Surrogate-model predictions

- hexagonal ScTe(101̄0) on an orthorhombic RuAs₂(010) substrate: surrogate r2SCAN+rVV10 (remark: this method failed a lab check: work of separation) work of separation (WoS) 0.9 J/m²
- bcc Mo(110) on a rhombohedral Ni₃S₂(011̄2) substrate: surrogate r2SCAN+rVV10 work of separation (WoS) 3.6 J/m²
- hexagonal NbAu₂(101̄0) on a cubic ZrN(100) substrate: surrogate r2SCAN+rVV10 work of separation (WoS) 2.7 J/m²
- hexagonal CrSb(101̄0) on a rhombohedral KErS₂(101̄4) substrate: surrogate r2SCAN+rVV10 (remark: this method failed a lab check: work of separation) work of separation (WoS) 0.5 J/m²
- Cmce Ga(001) on Fm-3m Co2FeSi(111): surrogate r2SCAN+rVV10 work of separation (WoS) 3.6 J/m²
- hexagonal Tc(0001) on an orthorhombic IrSi(011) substrate: surrogate r2SCAN+rVV10 work of separation (WoS) 3.9 J/m²
- cubic TlBr(110) on an orthorhombic LaGaO₃(100) substrate: surrogate r2SCAN+rVV10 work of separation (WoS) 0.7 J/m²
- Fd-3m LuRh2(100) on I-4 ZnGa2S4(100): surrogate r2SCAN+rVV10 (remark: this method failed a lab check: work of separation) work of separation (WoS) 2.1 J/m²
- F-43m Li2AgSb(110) on P4/nmm NdSF(001): surrogate r2SCAN+rVV10 work of separation (WoS) 0.7 J/m²
- Ce(111) on rutile-type RuO₂(101): surrogate r2SCAN+rVV10 (remark: this method has passed no lab check, and failed one on pairs that react) interfacial cleavage energy 5.3 J/m²
- cubic ZnSe(110) on a hexagonal LiO(101̄0) substrate: surrogate r2SCAN+rVV10 work of separation (WoS) 0.2 J/m²
- Pnma PbBr2(001) on R-3m SmSI(0001): surrogate r2SCAN+rVV10 work of separation (WoS) 0.3 J/m²
- hexagonal Pt₂B(0001) on a monoclinic MoO₂(101̄) substrate: surrogate r2SCAN+rVV10 work of separation (WoS) 1.2 J/m²
- antiperovskite Ti₃AlC(100) on a cubic GaAs(100) substrate: surrogate r2SCAN+rVV10 (remark: this method failed a lab check: work of separation) work of separation (WoS) 3 J/m²
- hexagonal Tm(101̄0) on a ferroelectric orthorhombic ZrO₂(100) substrate: surrogate r2SCAN+rVV10 (remark: this method failed a lab check: work of separation) work of separation (WoS) 2.3 J/m²
- pyrite-type PdSb₂(111) on a tetragonal MoSi₂(001) substrate: surrogate r2SCAN+rVV10 work of separation (WoS) 2.6 J/m²